Estimated by a model fitted to DFT

monoclinic HfO2 (P21/c), Mn on Hf's site next to a vacancy of Hf | ML-predicted HSE06 (remark: shallow levels aren't counted) | transition level above valence band (-1/-2): 2.09 eV
4H-SiC, As–Fe complex (As_Si–Feᵢ) | estimated HSE06 (remark: shallow levels aren't counted) | transition level above valence band (+2/+1): 1.52 eV
α-Al₂O₃ (R-3c, #167), Ca–Cl complex (Ca_Al–Clᵢ) | ML-predicted HSE06 (remark: shallow levels aren't counted) | transition level above valence band (-1/-2): 4.89 eV